Learned estimates of DFT results:

formula, symmetry, system, method, remark, (-/0) charge transition level above the VBM [eV]
CdBe2Te3, Cc, Li_Be defect, ML-r2SCAN with HSE06 band edges, further charges may be stable, 0.1
Y2Si2O7 (yttrium disilicate), P21/c, Ca_Y defect, ML-r2SCAN with HSE06 band edges, further charges may be stable, 1.5
Ca2Al2O5, Ima2, N on O's site, ML-HSE06, further charges may be stable, 1.9
alumotantite (aluminum tantalate), -, Fe_Ta defect, ML-HSE06, further charges may be stable, 1.0